Output of a DFT surrogate for known or invented materials (not simulated directly)

ML-r²SCAN with HSE06 band edges gives H at an interstitial site (Hᵢ) in columbite magnesium niobate (defect formation energy minimized over growth conditions) (remark: further charges may be stable) a defect formation enthalpy with the Fermi energy at midgap of -0.02 eV. ML-r²SCAN+rVV10 with HSE06 band edges gives a Se-on-Sc antisite (Se_Sc) in AgScSeS (#156) (defect formation energy minimized over growth conditions) (remark: further charges may be stable) a defect formation enthalpy with the Fermi energy at midgap of 1.60 eV.